Estimated by a model fitted to DFT

germanium, vacancy-mediated Re diffusion on the Ge sublattice, -2 charge state | ML-predicted DFT-r2SCAN | migration barrier: 1.54 eV
garnet Y3Al5O12, interstitial Co (Co_i) diffusion, +2 charge state | estimated DFT-HSE06 | migration barrier: 0.72 eV
bixbyite scandium sesquioxide, interstitial I (I_i) diffusion, +3 charge state | ML-estimated DFT-r2SCAN | migration barrier: 1.94 eV
fluorite-type calcium difluoride, interstitial Sb (Sb_i) diffusion, -1 charge state | ML-DFT-r2SCAN | migration barrier: 0.71 eV
monoclinic zirconium(IV) oxide, interstitial Ag (Ag_i) diffusion, neutral | ML-predicted DFT-r2SCAN | migration barrier: 2.02 eV
YOF (R-3m), W migration by the vacancy mechanism, rhombohedral, on Y's site, paired with a vacancy of Y, charge 0 | ML-predicted DFT-r2SCAN | migration barrier: 3.6 eV
GaP (F-43m), C migration by the vacancy mechanism, zinc-blende, on P's site, paired with a vacancy of P, charge 0 | estimated DFT-HSE06 | migration barrier: 2.71 eV
HfSiO4 (I41/amd), P migration by the vacancy mechanism, zircon-type, on O's site, paired with a vacancy of O, charge +1 | ML-estimated DFT-r2SCAN | migration barrier: 2.54 eV
InGaZnO4 (P2/m), Ca migration by the interstitial mechanism, ordered crystalline, charge +2 | ML-predicted DFT-HSE06 | migration barrier: 1.13 eV
GaAs (F-43m), O migration by the interstitial mechanism, zinc-blende, charge -2 | ML-DFT-r2SCAN | migration barrier: 1.74 eV
corundum aluminum(III) oxide, vacancy-mediated Na diffusion on the Al sublattice, -5 charge state | estimated DFT-r2SCAN | migration barrier: 2.5 eV
diamond-cubic carbon, vacancy-mediated Fe diffusion on the C sublattice, neutral | ML-DFT-r2SCAN | migration barrier: 7.82 eV